# Approximate values from a learned model

| formula | functional | remark | n-type SBH [eV] |
|---|---|---|---|
| α-Ga₂O₃(11-20)/LaS interface | ML-r2SCAN with HSE06 band edges | this method failed a lab check | 0.4 |
| diamond(111)/Hf₂Ga₃ interface | ML-r2SCAN with HSE06 band edges | this method failed a lab check | 4.0 |